ML estimates for known or invented materials.

According to ML-r²SCAN+rVV10, Ca(100) deposited on cubic BN(110) has an interfacial dipole shift of -1.5 eV.

At the ML-r²SCAN+rVV10 level, VH2(110) deposited on Ca2SnO4(010) shows an interfacial dipole shift of 0.2 eV.

According to ML-r²SCAN+rVV10, P63/mmc Ta4AlC3(0001) on Ia-3 Gd2O3(110) has an interfacial dipole shift of 3.2 eV.

According to ML-r²SCAN+rVV10, Nb4AlC3(0001) deposited on CuGaSe2(110) has an interfacial dipole shift of 0.2 eV.

According to ML-r²SCAN+rVV10, GaP(110) deposited on SrAs(10-10) has an interfacial dipole shift of 1.9 eV.

According to ML-r²SCAN+rVV10, MgPdF6(01-12) deposited on Ta2O5(100) has an interfacial dipole shift of 0.1 eV.

According to ML-r²SCAN+rVV10, Ti(0001) deposited on Sr4As2O(001) has an interfacial dipole shift of 2.8 eV.

At the ML-r²SCAN+rVV10 level, ZnSnAs2(110) deposited on cubic C(110), coincidence cell 2 shows an interfacial dipole shift of -1.4 eV.

According to ML-r²SCAN+rVV10, SrTe(100) deposited on orthorhombic CsPbBr3(010) has an interfacial dipole shift of -0.7 eV.

At the ML-r²SCAN+rVV10 level, Mo2N(001) deposited on InSb(100) shows an interfacial dipole shift of -0.6 eV.

According to ML-r²SCAN+rVV10, cubic CdS(100) deposited on As2Se3(010), coincidence cell 2 has an interfacial dipole shift of 0.5 eV.

At the ML-r²SCAN+rVV10 level, SnS2(0001) deposited on Ca2SnO4(010), coincidence cell 2 shows an interfacial dipole shift of 0.3 eV.

At the ML-r²SCAN+rVV10 level, P63/mmc AuSn(0001) on P-4m2 Si3Ge(210) [diamond structure (310)] shows an interfacial dipole shift of -0.3 eV.

According to ML-r²SCAN+rVV10, Cu(100) deposited on NbO2(101) has an interfacial dipole shift of 1.0 eV.

At the ML-r²SCAN+rVV10 level, Cu2SiS3(010) deposited on cubic CdSe(110) shows an interfacial dipole shift of 0.5 eV.

According to ML-r²SCAN+rVV10, NbPd3(001) deposited on In2S3(001) has an interfacial dipole shift of -0.1 eV.

According to ML-r²SCAN+rVV10, hexagonal Si3N4(11-20) deposited on PbSe(100) has an interfacial dipole shift of 1.5 eV.

At the ML-r²SCAN+rVV10 level, Sb2TeSe2(0001) deposited on perovskite CaSnO3(100), coincidence cell 3 shows an interfacial dipole shift of -0.4 eV.

At the ML-r²SCAN+rVV10 level, Xe(110) deposited on SrTiO3(110) shows an interfacial dipole shift of -0.3 eV.

According to ML-r²SCAN+rVV10, P4/nmm LaOF(101) on R-3 BaSnF6(01-12) has an interfacial dipole shift of -0.3 eV.

According to ML-r²SCAN+rVV10, tetragonal PbTiO3(210) deposited on CaTe(100), coincidence cell 2 has an interfacial dipole shift of -0.5 eV.

At the ML-r²SCAN+rVV10 level, P42/mnm GeO2(100) on P63/mmc BN(0001) shows an interfacial dipole shift of 0.2 eV.

At the ML-r²SCAN+rVV10 level, Im-3m Na(110) on I23 Bi12SiO20(110) shows an interfacial dipole shift of -0.5 eV.

According to ML-r²SCAN+rVV10, I-4 Cu2ZnSnS4(001) on Fm-3m BaS(100) has an interfacial dipole shift of 1.7 eV.